A fitted model's guesses for materials that may not exist (not simulated directly):

Crystal; Symmetry; System; Method; Remark; Result
Mg4Pd5Cu; P4/mmm; -; ML-r2SCAN; -; spin polarisation of current 17 %
niobium titanium germanide NbTiGe; I4/mmm; -; ML-r2SCAN; -; interband ε2 (1 eV) 36.7
Ba12Al7VIn8 intermetallic; P4mm; -; ML-r2SCAN; -; elastic constant (C11) 53 GPa
HfRhIrAu intermetallic; Cmcm; -; ML-r2SCAN; -; least unscreened plasma energy over polarisations 3.53 eV
CrFe3Cu2I3O18; P21; -; ML-r2SCAN; -; hydrostatic bulk modulus 95 GPa
lithium magnesium gallium phosphide LiMgGaP2; Fdd2; -; ML-HSE06; -; estimated band gap with spin-orbit coupling 2.05 eV
Ti6NiAs2; P-62m; -; ML-r2SCAN; probably metallic, and in good metals electrons carry most of the heat; minimum lattice thermal conductivity 1.29 W/(m K)
calcium tungsten oxide CaW2O5; P21/c; -; ML-r2SCAN; -; universal anisotropy index 0.83
NiScMoO6; P42nm; -; ML-r2SCAN+U; -; electron mass (in the ab plane) 7.1 m_e
strontium lanthanum iridium silicide SrLaIr2Si2; P4mm; -; ML-r2SCAN; -; interband ε2 (0.5 eV) 16.0
strontium yttrium fluoride SrY2F8; C2/m; -; ML-r2SCAN+rVV10 shifted to the HSE06 gap; -; estimated onset above band gap 0.276 eV
Ti2WRh5 intermetallic; I4/mmm; -; ML-r2SCAN; -; highest plasma frequency 5.00 eV
zinc tin oxide ZnSnO3; R-3c; -; ML-r2SCAN; -; electron mass (along c) 0.214 m_e
barium indium oxide BaIn2O4; P21/m; Cl incorporated on the O sublattice (ClO); ML-HSE06; further charges may be stable; transition level below conduction band (+1/0) 0.02 eV
R-3m NaInSe2 (11-20)/Imma zinc orthostannate (010) [spinel (110)] interface, coincidence cell 2; -; -; ML-r2SCAN+rVV10; -; interface dipole -0.51 eV
Sr2FeAuRu intermetallic; P4/mmm; -; ML-r2SCAN; -; mean interband ε2 from 800 to 2500 nm 25.0
magnesium nickel fluoride Mg2NiF6; P42/mnm; -; ML-r2SCAN+U shifted to the HSE06 gap; -; direct absorption at 589 nm 0.0 per μm
strontium ruthenium silicide SrRu4Si3; P4/mmm; -; ML-r2SCAN; -; absorption of a small sphere in water (700 to 1350 nm) 8.19 μm²/μm³
barium strontium yttrium oxide BaSr2Y6O12; P-6; -; ML-r2SCAN; -; largest longitudinal d 1.5 pC/N
sodium manganese gold bromide NaMnAuBr6; P312; -; ML-r2SCAN+U+rVV10; -; Curie Weiss temperature -10 K
titanium iron zinc nitride Ti2FeZnN; Pca21; -; ML-r2SCAN; -; lowest plasmon 15.2 eV
bismuth tantalum telluride BiTa2Te4; Imm2; -; ML-r2SCAN+rVV10; -; formation energy with spin-orbit coupling -0.33 eV/atom
sodium titanium iron silicide NaTi16FeSi3; P21/m; -; ML-r2SCAN; -; largest atomic moment 1.63 μB
Zr2TiAg12Se8S4; P21; -; ML-r2SCAN+SOC; -; r2SCAN gap with the coupling 1.13 eV
Co2PdPt intermetallic; R32; -; ML-r2SCAN; -; plasmonic quality −ε1/ε2 at 633 nm 0.42
SnTeS4; C2/m; -; ML-r2SCAN+rVV10 shifted to the HSE06 gap; -; birefringence at long wavelengths 0.56
GeSnTe3; P21/c; -; ML-r2SCAN+rVV10; -; Young's modulus 22.5 GPa
lanthanum rhodium palladium silicide LaRhPdSi; P-3m1; -; ML-r2SCAN; -; plasmonic quality −ε1/ε2 at 633 nm 0.07
Ru16Ni7MnIr8O48; P-1; -; ML-r2SCAN+U; -; lead of parallel spins over the best other order -17 meV per magnetic atom
La2Co4Ge3Si; P-4m2; -; ML-r2SCAN; -; elastic constant (C13) 81 GPa
Nd7Co6Al7 intermetallic; P4/mbm; -; ML-r2SCAN; -; reflectance (dip in reflectance) 51.2 %
indium bismuthide deposited on H-terminated diamond (001); -; -; ML-r2SCAN with HSE06 band edges; this method failed a lab check; hole barrier 0.42 eV